Compound & Symmetry & Theory & Estimated band gap E$_g$ [eV] \\
\hline
C28H24Cd2N6O12 & P-1 & ML-HSE06 & 4.09 \\